Output of a DFT surrogate for possibly hypothetical materials.

At the ML-r2SCAN with HSE06 band edges level, ScPd deposited on InGaAs₂(001) (remark: this method failed a lab check) shows an Ec − EF at the interface of -0.29 eV. At the ML-r2SCAN+rVV10 level, rhombohedral Al₈Be₃CoS₁₆ (R3̄m, #166) shows an electron band mass of 3.5 m0. At the ML-r2SCAN level, an amorphous SiO₂/HfO₂ stack with an oxide layer whose cations are 50% niobium and 50% lutetium at a combined areal density of 10.9×10¹⁴ cm⁻² (remark: a learned potential made the glass; this method failed a lab check; the HfO2 is largely crystalline) shows a ΔVth of -0.064 V. At the ML-r2SCAN level, tetragonal CGa₂Rh₆ (P4/mmm, #123) shows a plasma frequency of 3.92 eV. At the ML-r2SCAN level, Ni₇₁Ti₁₀N₁₉ glass (at.%) (remark: a learned potential made the glass) shows a ρ of 7.74 g/cm^3. According to an ML model of the study of a defect (r2SCAN, against HSE06's band edges), a Cr-for-vanadium substitution (Cr_V) in orthorhombic Mg₂O₄V (Imma, #74) (remark: further charges may be stable) has a defect formation energy E_f (EF at midgap, most favorable chemical potentials) of 0.57 eV. At the ML-r2SCAN+rVV10 level, SiO₂–TiO₂–ZrO₂ glass (76 mol% SiO₂, 14 mol% TiO₂, 10 mol% ZrO₂) (remark: a learned potential made the glass) shows an E_form of -3.07 eV per atom. At the ML-r2SCAN+rVV10 level, SrBr2·2H2O (C2/c) shows an electron band mass of 0.36 m0. According to ML-r2SCAN, CsGaHAs3O10 (P2/c) has an effective mass of holes of 9.6 m0. According to ML-r2SCAN, AuCu₃ deposited on Ge(100) has an interfacial energy of 0.85 J/m2. At the ML-r2SCAN+rVV10 with HSE06 band edges level, Pnnm CrB4(101) on P21/c Ca3WO6(010) (remark: this method failed a lab check) shows an Ec − EF at the interface of 0.57 eV. According to ML-r2SCAN, Ge₂₉Sb₁₆Se₁₁S₄₄ glass (at.%) (remark: a learned potential made the glass) has a static k value of 15.3. According to ML-r2SCAN, monoclinic Ac₂Se₄ (C2/m, #12) has a compression modulus of 47.6 GPa. At the ML-r2SCAN level, hexagonal Al₆CaPt₄ (P6̄m2, #187) shows a predicted band gap of 0.00 eV. According to ML-r2SCAN, the (02-21) surface of ZnGa35N36 (P3m1) has an E_surf of 1.99 J/m2. According to ML-r2SCAN, triclinic Ag₂LaO₃Pd₆Sc₂Si₆ (P1, #1) has a shear modulus of 46.6 GPa. At the ML-r2SCAN+U level, Fe and Rb on each other's sites in Rb2FeBr5 (C2/c) (charge: 0) shows a formation energy of a close antisite pair of 2.53 eV. According to ML-r2SCAN+rVV10 on a learned potential's paths, Ag migration by the interstitial mechanism in AgHgSI (Pmma) (charge: 1, path: the easiest) has a migration barrier Em of 0.10 eV. According to ML-r2SCAN with HSE06 band edges, AuGa2 on H-terminated diamond(001) (remark: this method failed a lab check) has an Ec − EF at the interface of 4.91 eV. According to ML-r2SCAN, the (102) orthorhombic B₂CoHf surface (Pnma, #62) has an E_surf of 2.99 J/m2. At the ML-HSE06 level, Si₁₀As₁₃Se₇₇ glass (at.%) (remark: a learned potential made the glass) shows a predicted bandgap without tail states of 2.35 eV. At the ML-r2SCAN+rVV10 level, the PdTe₂/ML ZrNCl contact shows a work of separation without relaxation of 0.20 J/m2. At the ML-RPBE level, the (100) orthorhombic Cu₃La₄Pt surface (Pmm2, #25) shows an E_surf of 0.70 J/m2. At the ML model of the study of a defect (r2SCAN, against HSE06's band edges) level, a H interstitial (Hᵢ) in orthorhombic bismuth tungsten oxide (Pca2₁, #29) (remark: further charges may be stable) shows a defect formation energy E_f (EF at midgap, most favorable chemical potentials) of -0.15 eV.